ML estimates for real and hypothetical materials (not simulated directly):

We ran an ML model of a learned potential on non-crystalline silicon-sulfur (59 at.% Si and 41 at.% S) and found that its mass density is 2.35 g/cc.